Compound  Space group  Theory  Remark  R2SCAN gap without the coupling [eV]
erbium indium sulfide Er3InS6  Pnnm, #58  ML-DFT (r2SCAN)  4f levels left out  1.34